{"formula": "MgGa6Al2", "sg": "Pbcm", "xc": "ML-DFT-r2SCAN", "shear modulus [GPa]": 15.3}
{"formula": "Be7AlGaSiB2O15", "sg": "R3m", "xc": "ML-DFT-r2SCAN", "shear modulus [GPa]": 135}